{"formula": "AgBe2FeO4", "sg": "P-3m1", "xc": "ML-HSE06", "predicted band gap in the presence of spin-orbit coupling [eV]": 2.7}